{"formula": "Sc2MgTe4", "sg": "Pnma, no. 62", "case": "(001) surface plane", "xc": "ML-r2SCAN+rVV10", "ionization potential [eV]": 5.66}
{"formula": "strontium telluride", "sg": "Ama2, no. 40", "case": "(010) surface plane", "xc": "ML-r2SCAN+rVV10", "ionization potential [eV]": 4.63}
{"formula": "MoTmO4F", "sg": "P21/c, no. 14", "case": "(110) surface plane", "xc": "ML-r2SCAN+rVV10", "remark": "4f levels left out", "ionization potential [eV]": 8.34}
{"formula": "NaLiCe2O5", "sg": "I4/mcm", "case": "(102) surface", "xc": "ML-r²SCAN", "ionization potential [eV]": 5.13}
{"formula": "Y2Sr9O12", "sg": "C2/m, no. 12", "case": "(10-1) surface plane", "xc": "ML-r²SCAN", "ionization potential [eV]": 3.93}
{"formula": "CuAg2PSSe3", "sg": "Pmn21, no. 31", "case": "(010) surface plane", "xc": "ML-r²SCAN", "ionization potential [eV]": 5.03}
{"formula": "SnAg2SiTe2Se2", "sg": "C2, no. 5", "case": "(011) surface plane", "xc": "ML-r2SCAN+rVV10", "ionization potential [eV]": 5.17}
{"formula": "SnICl", "sg": "P4/nmm", "case": "(001) surface", "xc": "ML-r2SCAN+rVV10", "ionization potential [eV]": 6.42}
{"formula": "Cu2K4GeSi9S24", "sg": "P4/n, no. 85", "case": "(100) surface plane", "xc": "ML-r²SCAN", "ionization potential [eV]": 5.16}
{"formula": "Mn2ThSiO4N2", "sg": "Cmc21", "case": "(100) surface", "xc": "ML-r²SCAN", "ionization potential [eV]": 4.71}
{"formula": "Al2Si2O7", "sg": "C2/c, no. 15", "case": "(11-1) surface plane", "xc": "ML-r2SCAN+rVV10", "ionization potential [eV]": 8.20}
{"formula": "NdSb2H3S6", "sg": "Pmn21, no. 31", "case": "(010) surface plane", "xc": "ML-r2SCAN+rVV10", "remark": "4f levels left out", "ionization potential [eV]": 6.07}